Surrogate-model predictions.

ML BiOI on a Cu3Au(111) electrode; ML-r²SCAN+rVV10 with HSE06 band edges (remark: this method failed a lab check); φBn: -0.45 eV
monolayer WSi2N4 on Ni(100); ML-r²SCAN+rVV10 with HSE06 band edges (remark: this method failed a lab check); φBn: 0.42 eV
ML MoTe2 on an Al(110) electrode; ML-r²SCAN+rVV10 with HSE06 band edges (remark: this method failed a lab check); φBn: 0.45 eV
ML BiOI on a Nb2CS2 electrode; ML-r²SCAN+rVV10 with HSE06 band edges (remark: this method failed a lab check); φBn: 0.89 eV
ML WSi2N4 on a Ru(10-10) electrode; ML-r²SCAN+rVV10 with HSE06 band edges (remark: this method failed a lab check); φBn: 0.64 eV
monolayer Sb2Te3 on Rh(111); ML-r²SCAN+rVV10 with HSE06 band edges (remark: this method failed a lab check); φBn: -0.15 eV
ML WSi2N4 on a PtTe electrode; ML-r²SCAN+rVV10 with HSE06 band edges (remark: this method failed a lab check); φBn: 1.73 eV
ML SnO on a Sb(0001) electrode; ML-r²SCAN+rVV10 with HSE06 band edges (remark: this method failed a lab check); φBn: 1.86 eV
ML HfSe2 on an Ir(100) electrode; ML-r²SCAN+rVV10 with HSE06 band edges (remark: this method failed a lab check); φBn: 0.46 eV
monolayer GaS on NiSi2(110); ML-r²SCAN+rVV10 with HSE06 band edges (remark: this method failed a lab check); φBn: 1.08 eV
monolayer SnSe2 on Ta2Se; ML-r²SCAN+rVV10 with HSE06 band edges (remark: this method failed a lab check); φBn: 0.13 eV
ML MoTe2 on a Pd(110) electrode; ML-r²SCAN+rVV10 with HSE06 band edges (remark: this method failed a lab check); φBn: 0.85 eV
ML PtS2 on an Ag(110) electrode; ML-r²SCAN+rVV10 with HSE06 band edges (remark: this method failed a lab check); φBn: 0.77 eV
ML GaS on an As(0001) electrode; ML-r²SCAN+rVV10 with HSE06 band edges (remark: this method failed a lab check); φBn: 0.76 eV
ML MoSi2N4 on a Ga(010) electrode; ML-r²SCAN+rVV10 with HSE06 band edges (remark: this method failed a lab check); φBn: 0.79 eV
ML PdSe2 on a Co(10-10) electrode; ML-r²SCAN+rVV10 with HSE06 band edges (remark: this method failed a lab check); φBn: 1.11 eV
monolayer MoSe2 on Pt(111); ML-r²SCAN+rVV10 with HSE06 band edges (remark: this method failed a lab check); φBn: 1.02 eV
ML SnSe on a Re(0001) electrode; ML-r²SCAN+rVV10 with HSE06 band edges (remark: this method failed a lab check); φBn: 0.73 eV
ML arsenene on a CuZn(110) electrode; ML-r²SCAN+rVV10 with HSE06 band edges (remark: this method failed a lab check); φBn: 0.59 eV
ML h-BN on a Cu3Au(111) electrode; ML-r²SCAN+rVV10 with HSE06 band edges (remark: this method failed a lab check); φBn: 3.27 eV
monolayer PtTe2 on RuAl(110); ML-r²SCAN+rVV10 with HSE06 band edges (remark: this method failed a lab check); φBn: 0.96 eV
ML α-In2Se3 (octahedral In down) on a 1T-TaS2 electrode; ML-r²SCAN+rVV10 with HSE06 band edges (remark: this method failed a lab check); φBn: 0.01 eV
ML ZrNCl on a Ti2CCl2 electrode; ML-r²SCAN+rVV10 with HSE06 band edges (remark: this method failed a lab check); φBn: 0.27 eV
ML WSSe (S side down) on an Y(0001) electrode; ML-r²SCAN+rVV10 with HSE06 band edges (remark: this method failed a lab check); φBn: 0.61 eV
ML PtTe2 on a Pt(100) electrode; ML-r²SCAN+rVV10 with HSE06 band edges (remark: this method failed a lab check); φBn: 1.00 eV
ML h-BN on an Ag(110) electrode; ML-r²SCAN+rVV10 with HSE06 band edges (remark: this method failed a lab check); φBn: 2.31 eV
ML PtSe2 on a MoSi2(110) electrode; ML-r²SCAN+rVV10 with HSE06 band edges (remark: this method failed a lab check); φBn: 0.85 eV
ML h-BN on a TaS2 electrode; ML-r²SCAN+rVV10 with HSE06 band edges (remark: this method failed a lab check); φBn: 3.99 eV
monolayer MoS2 on VN(100); ML-r²SCAN+rVV10 with HSE06 band edges (remark: this method failed a lab check); φBn: 0.22 eV
ML MoTe2 on a VTe2 electrode; ML-r²SCAN+rVV10 with HSE06 band edges (remark: this method failed a lab check); φBn: 1.02 eV
ML HfS2 on a NbSe2 electrode; ML-r²SCAN+rVV10 with HSE06 band edges (remark: this method failed a lab check); φBn: 0.83 eV
ML PdS2 on a Tl(0001) electrode; ML-r²SCAN+rVV10 with HSE06 band edges (remark: this method failed a lab check); φBn: 0.43 eV